Values estimated by a neural network for possibly hypothetical materials (not calculations):

ML-r2SCAN+rVV10 run on PtSnSb2 in #71 finished: plasma frequency = 4.53 eV
ML-HSE06 run on CsAg2VSe4 in Ama2 finished: electronic permittivity = 5.26
ML-r2SCAN+rVV10 run on glassy Sn–Ga–Te–Se (42 at.% Sn, 4 at.% Ga, 15 at.% Te and 39 at.% Se) (remark: a learned potential made the glass) finished: Young's modulus = 25.4 GPa
ML-r2SCAN+rVV10 with HSE06 band edges run on film of trigonal CaCd2As2(0001) on cubic calcium fluoride (110) finished: valence offset (film less substrate) = 5.74 eV
ML-HSE06+SOC run on GaAs0.875P0.125/Zn0.6875Cd0.3125S on GaAs(110) (remark: this method failed a lab check) finished: hole barrier from the first layer into the second = 1.43 eV
ML-r2SCAN run on Ir5Ga3 in #139, Ga and Ir on each other's sites, charge: 0 finished: energy to exchange two nearby atoms = 1.08 eV
ML-r2SCAN run on Ba9Y6Hf14Zn21Au20 in #162 finished: predicted band gap = 0.00 eV
ML-r2SCAN+rVV10 run on glassy AlSiCaOx (Al:Si:Ca = 38:36:26) (remark: a learned potential made the glass) finished: formation energy = -3.20 eV/atom
ML-r2SCAN+rVV10 run on Ba6Tl3O2 in #139, (001) surface plane finished: work function = 2.68 eV
ML-r2SCAN run on Ba2(CN2)Br2 in C2/m, (001) surface finished: ionization potential = 5.95 eV
ML-r2SCAN and r2SCAN+rVV10 run on CsKMg2As2 in P4mm finished: static dielectric constant = 10.9
ML-r2SCAN run on Cd4(MnO3)2(O2) in P-1 finished: predicted band gap = 1.26 eV